Machine-learning estimates, not calculations

Formula	Symmetry	System	Method	Remark	Result
β-Si3N4	P63/m	Nb_Si substitution beside substitutional boron on the silicon sublattice	ML-predicted HSE06	-	charge-neutral pair binding energy 3.28 eV
Sc2O3	Ia-3	Bi_int(+5), bixbyite	ML-estimated r2SCAN	-	kinetic barrier to long-range diffusion 2.43 eV
zinc-blende ZnTe	-	first-neighbour pair formed by the H_i defect and the Nb_Zn substitutional defect	ML-estimated HSE06	shallow levels aren't counted	CBM-referenced depth of ε(+2/0) 1.54 eV
wurtzite GaN	-	substitutional F on the N site next to Br substituting for N	estimated HSE06	shallow levels aren't counted	transition level above valence band (+2/0) 2.89 eV
Hf0.5Zr0.5O2 in hafnia's polar orthorhombic form, with Hf and Zr in alternate (001) planes	-	Zn_Hf substitution beside substitutional bromine on the oxygen sublattice	ML-estimated HSE06	-	binding energy of the pair in charge state +1 2.03 eV
zinc-blende AlAs	-	Hf on Al's site next to O on As's site	estimated HSE06	shallow levels aren't counted	transition level below conduction band (0/-1) 0.04 eV
zircon-type ZrSiO4	-	first-neighbour pair formed by Li substituting for Zr and one Zn atom in place of a host Zr atom	estimated HSE06	-	complex binding energy for total charge 0 0.96 eV
In0.5Ga0.5As, with In and Ga in alternate (001) planes (the real alloy is mostly random)	-	Ca on Ga's site next to interstitial N	estimated HSE06	-	neutral complex dissociation energy 0.94 eV
rock-salt MgO	-	I at a site normally held by O immediately neighbouring an extra N atom between lattice sites	ML-HSE06	-	binding energy when E_F lies at mid-gap 0.58 eV
rutile SnO2	P42/mnm	complex of As at a site normally held by O and Mn on the Sn sublattice at nearest-neighbour separation	ML-HSE06	-	binding energy (positive if they attract) (Fermi level at the valence band's top) -0.11 eV
orthorhombic YF3	-	Ga atom at an interstitial site in charge state +3	ML-HSE06	-	diffusion barrier 1.66 eV
2H-WSe2	P63/mmc	nearest-neighbor pair of a Se interstitial and interstitial C	ML-predicted HSE06	shallow levels aren't counted	position of the +2/+1 level above the VBM 0.64 eV
Y2O3	-	mobile interstitial Cu [+2], bixbyite	ML-r2SCAN	-	diffusion barrier 0.91 eV
diamond	-	C vacancy beside a Ge_C substitution	surrogate HSE06	-	energy released by the reaction Ge_C(0) + v_C(+1) → Ge_C–v_C(+1) 5.86 eV
4H-SiC	-	Si on C's site next to a vacancy of Si	ML-predicted HSE06	-	binding energy of the complex formed via Si_C(+1) + v_Si(0) → Si_C–v_Si(+1) 3.18 eV
InP	-	K in interstitial configuration with charge +1, zinc-blende	ML-predicted r2SCAN	-	migration barrier 1.18 eV
rutile GeO2	-	Mg_Ge-Sc_Ge complex	ML-predicted HSE06	-	fixed-charge binding energy (q = -1) 0.65 eV
monoclinic HfO2	-	As at a site normally held by Hf immediately neighbouring the Sr-on-Hf substitution	surrogate HSE06	-	binding energy evaluated at the host's own trapped hole's level 0.43 eV
AlN	P63mc	Lu(Al) diffusing via V(Al) carrying total charge -3, wurtzite	ML-estimated HSE06	-	diffusion barrier 2.75 eV
α-quartz SiO2	-	one C atom in an interstitial position directly beside the Se-on-O substitution	ML-predicted HSE06	-	binding energy with the Fermi level at mid-gap 1.06 eV
zinc-blende GaAs	-	nearest-neighbour pair of the In-on-Ga substitution and As at a site normally held by Ga	ML-HSE06	-	binding energy (Fermi level at the conduction band's bottom) 0.08 eV
monoclinic ZrO2	P21/c	Ag_Zr substitutional defect and one Sr atom in place of a host Zr atom side by side	estimated HSE06	-	binding energy (positive if they attract) (Ag_Zr(-3) + Sr_Zr(-2) → Ag_Zr–Sr_Zr(-5)) -0.79 eV
orthorhombic Si2N2O	-	Cl_O substitution beside aluminum substituting for silicon	ML-estimated HSE06	-	energy released by the reaction Al_Si(0) + Cl_O(+1) → Al_Si–Cl_O(+1) 0.69 eV
anatase TiO2	-	Nb on Ti's site next to interstitial Be	surrogate HSE06	-	binding energy (positive if they attract) (Fermi level at the conduction band's bottom) -0.23 eV